Surrogate-model predictions

Compound; Symmetry; System; Theory; Result
monoclinic ZrO2; P21/c; Fe on Zr's site next to interstitial Cu; ML-predicted DFT-HSE06; pairing energy (> 0 is attractive) for (Fe_Zr-Cu_i) (q = -3) formed from Fe_Zr (q = -2) + Cu_i (q = -1) 0.23 eV
wurtzite GaN; -; magnesium–vacancy complex (Mg_Ga–V_N); ML-DFT-HSE06; pairing energy (> 0 is attractive) for (Mg_Ga-V_N) (q = +2) formed from Mg_Ga (q = -1) + V_N (q = +3) 1.63 eV
wurtzite BeO; P63mc; sodium–fluorine complex (Na_Be–F_i); estimated DFT-HSE06; pairing energy (> 0 is attractive) for (Na_Be-F_i) (q = -1) formed from Na_Be (q = -1) + F_i (q = 0) 1.03 eV
CuAu-I ordered InGaAs2; P-4m2; Al on In's site next to Hf on Ga's site, an ordered alloy; estimated DFT-HSE06; pairing energy (> 0 is attractive) for (Al_In-Hf_Ga) (q = +1) formed from Al_In (q = 0) + Hf_Ga (q = +1) -0.01 eV
zincite (ZnO); -; B on Zn's site next to La on Zn's site; surrogate DFT-HSE06; pairing energy (> 0 is attractive) for (B_Zn-La_Zn) (q = +2) formed from B_Zn (q = +1) + La_Zn (q = +1) -0.09 eV
4H-SiC; P63mc; carbon–sodium complex (C_i–Na_i); ML-predicted DFT-HSE06; pairing energy (> 0 is attractive) for (C_i-Na_i) (q = 0) formed from C_i (q = -1) + Na_i (q = +1) 1.39 eV
wurtzite AlN; -; sodium–zinc complex (Na_Al–Zn_Al); surrogate DFT-HSE06; pairing energy (> 0 is attractive) for (Na_Al-Zn_Al) (q = +1) formed from Na_Al (q = +1) + Zn_Al (q = 0) 0.43 eV
diamond (C); -; silicon–carbon complex (Si_C–C_i); ML-estimated DFT-HSE06; pairing energy (> 0 is attractive) for (Si_C-C_i) (q = 0) formed from Si_C (q = 0) + C_i (q = 0) 1.21 eV
sapphire (Al2O3); -; fluorine–copper complex (F_O–Cu_i); ML-estimated DFT-HSE06; pairing energy (> 0 is attractive) for (F_O-Cu_i) (q = +2) formed from F_O (q = +1) + Cu_i (q = +1) -0.23 eV
c-Si; -; arsenic–palladium complex (As_Si–Pd_Si); estimated DFT-HSE06; pairing energy (> 0 is attractive) for (As_Si-Pd_Si) (q = +1) formed from As_Si (q = +1) + Pd_Si (q = 0) 0.46 eV
HfO2; Pca21; W on Hf's site next to interstitial O; surrogate DFT-HSE06; pairing energy (> 0 is attractive) for (W_Hf-O_i) (q = 0) formed from W_Hf (q = +2) + O_i (q = -2) 1.16 eV
InGaZnO4; P2/m; aluminum–beryllium complex (Al_Ga–Be_In), ordered alloy; ML-DFT-HSE06; pairing energy (> 0 is attractive) for Fermi level in the middle of the gap 0.03 eV
α-quartz SiO2; P3221; Hf on Si's site next to S on O's site; ML-estimated DFT-HSE06; pairing energy (> 0 is attractive) for neutral defects 0.08 eV
β-Ga2O3; C2/m; tungsten–copper complex (W_Ga–Cu_i); ML-estimated DFT-HSE06; pairing energy (> 0 is attractive) for (W_Ga-Cu_i) (q = -1) formed from W_Ga (q = 0) + Cu_i (q = -1) 0.56 eV
bixbyite In2O3; Ia-3; Si on O's site next to interstitial Co; ML-estimated DFT-HSE06; pairing energy (> 0 is attractive) for (Si_O-Co_i) (q = +2) formed from Si_O (q = +1) + Co_i (q = +1) 0.95 eV
anatase (TiO2); -; silicon–chromium complex (Si_Ti–Cr_i); ML-DFT-HSE06; pairing energy (> 0 is attractive) for (Si_Ti-Cr_i) (q = +2) formed from Si_Ti (q = 0) + Cr_i (q = +2) 0.49 eV
cubic Y2O3; -; fluorine–scandium complex (F_O–Sc_Y); ML-predicted DFT-HSE06; pairing energy (> 0 is attractive) for neutral defects 0.22 eV
rhombohedral LaAlO3; R-3c; Be on Al's site next to Mg on Al's site; surrogate DFT-HSE06; pairing energy (> 0 is attractive) for neutral defects 0.74 eV
rutile GeO2; P42/mnm; vacancy of Ge next to interstitial Li; ML-estimated DFT-HSE06; pairing energy (> 0 is attractive) for (V_Ge-Li_i) (q = 0) formed from V_Ge (q = -1) + Li_i (q = +1) 2.15 eV
tetragonal SnO; -; barium–indium complex (Ba_Sn–In_Sn); ML-DFT-HSE06; pairing energy (> 0 is attractive) for (Ba_Sn-In_Sn) (q = 0) formed from Ba_Sn (q = 0) + In_Sn (q = -1) + h⁺ 0.11 eV
zinc-blende AlAs; F-43m; niobium–vacancy complex (Nb_Al–V_As); ML-predicted DFT-HSE06; pairing energy (> 0 is attractive) for (Nb_Al-V_As) (q = -1) formed from Nb_Al (q = 0) + V_As (q = -1) 1.34 eV
ordered Hf0.5Zr0.5O2; Pc; gallium–scandium complex (Ga_Hf–Sc_Hf), ordered alloy; ML-estimated DFT-HSE06; pairing energy (> 0 is attractive) for (Ga_Hf-Sc_Hf) (q = 0) formed from Ga_Hf (q = 0) + Sc_Hf (q = 0) 0.82 eV
zinc-blende ZnSe; -; B on Zn's site next to interstitial H; ML-DFT-HSE06; pairing energy (> 0 is attractive) for (B_Zn-H_i) (q = 0) formed from B_Zn (q = +1) + H_i (q = -1) 1.48 eV
hexagonal La2O3; -; copper–hydrogen complex (Cu_i–H_i); surrogate DFT-HSE06; pairing energy (> 0 is attractive) for (Cu_i-H_i) (q = +2) formed from Cu_i (q = +1) + H_i (q = +1) 0.13 eV